Properties predicted by machine learning for materials that may not exist (not simulated directly):

Calculations on Hf2Mg15AlNi6 (space group Amm2) with ML-DFT (r2SCAN) yield a shear modulus of 34.1 GPa.
With ML-DFT (r2SCAN), we obtain for the (100) surface of HGaO2 (space group P43212) (from the bulk band edges) an ionization potential of 8.18 eV.
With ML-DFT (r2SCAN), we obtain for the Ba-Au-Al compound Ba4Au9Al13 (space group P-6m2, #187) a plasma frequency of 3.63 eV.
With ML-r2SCAN+rVV10, we obtain for amorphous Y78B22 oxide (remark: a learned potential made the glass) a formation energy of -3.61 eV/atom.
With ML-DFT (r2SCAN), we obtain for a-Hf0.83Al0.17O0.96N0.64 (remark: a learned potential made the glass) a static dielectric constant of 21.7.
Calculations on the yttrium copper tin selenide Y3CuSnSe7 (space group P6_3, #173) with ML-r2SCAN+rVV10 (remark: without LO-TO splitting) yield a highest zone-center phonon frequency of 272 cm⁻¹.
Calculations on the (010) facet of silver gallium oxide Ag3GaO (space group Cmcm, #63) with ML-r2SCAN+rVV10 yield a work function of 4.72 eV.
Calculations on the cesium strontium calcium fluoride Cs8SrCaF10 (space group C2, #5) with ML-DFT (r2SCAN) yield a plasma frequency of 1.17 eV.
With ML-evGW0, we obtain for BaZnOTe (space group R3m, #160) a predicted band gap of 3.54 eV.
With ML-r2SCAN+rVV10 with HSE06 band edges, we obtain for P4/mmm TiAl(101) deposited on Fm-3m Ag2Se(110), coincidence cell 3 (remark: this method failed a lab check) an electron barrier of -0.23 eV.
Calculations on YCu5 on SiGe(001) with ML-r2SCAN with HSE06 band edges (remark: this method failed a lab check) yield an electron barrier of 0.38 eV.
With ML-r2SCAN+rVV10, we obtain for Rh(001) on TaC(110) (rock salt structure) (remark: this method failed a lab check) a work of separation of 5.26 J/m².
Calculations on a-SiO2–GeO2–SnO2 (72 mol% SiO2, 25 mol% GeO2, 3 mol% SnO2) with ML-r2SCAN+rVV10 (remark: a learned potential made the glass) yield a density of 2.69 g/cm³.
Calculations on the nickel manganese oxide NiMn15O32 (space group R-3m, #166) with ML-r2SCAN+U yield a predicted band gap of 1.64 eV.
With ML-r2SCAN+rVV10, we obtain for a Co(0001) coating on C49-structured TiSi2(001) (remark: this method failed a lab check) a work of separation of 3.97 J/m².
Calculations on MgBeSiO4 (space group Cmcm, #63) with ML-DFT (r2SCAN) yield a static dielectric constant of 7.7.